{"formula": "Ti₀.₇₃Ta₀.₂₇OxNy glass (N/(N+O) = 0.54)", "xc": "ML-r²SCAN+rVV10", "remark": "a learned potential made the glass", "formation energy per atom [eV per atom]": -2.2}
{"formula": "SiO₂-B₂O₃-Al₂O₃-ZrO₂ glass (13.2 mol% ZrO₂, 11.4 mol% B₂O₃ and 8.4 mol% Al₂O₃, balance SiO₂)", "xc": "ML-r²SCAN+rVV10", "remark": "a learned potential made the glass", "formation energy per atom [eV per atom]": -3.0}
{"formula": "amorphous Hf67Co33 oxynitride with 42% N", "xc": "ML-r²SCAN+rVV10", "remark": "a learned potential made the glass", "formation energy per atom [eV per atom]": -2.4}
{"formula": "Hf₀.₆₈Al₀.₃₂OxNy glass (N/(N+O) = 0.45)", "xc": "ML-r²SCAN+rVV10", "remark": "a learned potential made the glass", "formation energy per atom [eV per atom]": -2.6}
{"formula": "Ge₂₇Sb₁₉Te₅₄ glass", "xc": "ML-r²SCAN+rVV10", "remark": "a learned potential made the glass", "formation energy per atom [eV per atom]": 0.0}
{"formula": "Ta₂O₅-Bi₂O₃-Sc₂O₃-TiO₂ glass (24.5 mol% Bi₂O₃, 20.9 mol% Sc₂O₃ and 18.2 mol% TiO₂, balance Ta₂O₅)", "xc": "ML-r²SCAN+rVV10", "remark": "a learned potential made the glass", "formation energy per atom [eV per atom]": -2.9}
{"formula": "La₀.₈₅Hf₀.₁₅O₁.₅₇₅ glass", "xc": "ML-r²SCAN+rVV10", "remark": "a learned potential made the glass", "formation energy per atom [eV per atom]": -3.7}
{"formula": "As₂₂Pb₇₈ glass", "xc": "ML-r²SCAN+rVV10", "remark": "a learned potential made the glass", "formation energy per atom [eV per atom]": 0.0}